Within ML-r2SCAN + SOC, ZnGaInTe2Se2 (P1) is found to have an energy separation of the spin-split valence bands of 1.85 meV. Within ML-DFT-r2SCAN, Y2PtZr9 (P31m) is found to have a crystal binding energy relative to isolated atoms of 5.60 eV per atom. Within ML-r2SCAN+rVV10 shifted to the HSE06 gap, Na9RhSi6O18 (R3c) is found to have a real refractive index (589 nm) of 1.62. Within ML-DFT-r2SCAN, Ca6InGa (P4/mmm) is found to have a smallest intraband plasma frequency of 3.27 eV.